| compound | space group | system | method | result |
|---|---|---|---|---|
| Cu₂MgSnTe₂S₂ | No. 5 | temperature: 300 | ML-r²SCAN | mean lattice thermal conductivity with one isotope of each element at 300 K by the Boltzmann equation in r2SCAN 4.8 W/(m K) |
| Sr₄ON₂(001) | No. 2 | - | ML-r²SCAN | ionization energy 1.91 eV |
| FeNi₃B₆O₁₃ | No. 1 | - | ML-HSE | predicted band gap 3.59 eV |
| cubic GaSb(110)/cubic GaP(110) | - | - | ML-r2SCAN+rVV10 with HSE06 band edges | valence offset (film less substrate) 0.79 eV |